Crystal, Symmetry, Functional, Average interband dielectric loss factor ε″ over the 800–2500 nm band
triclinic Cr3Fe4Sb3RhSe6, P1, ML-r2SCAN, 19.3
hexagonal Cs8Y4Al6Sn8Pt, P-6m2, ML-r2SCAN, 9.8
V3Ru2Au2, I4/mmm, ML-r2SCAN, 52.9
tetragonal SnRuIn, I4mm, ML-r2SCAN, 11.8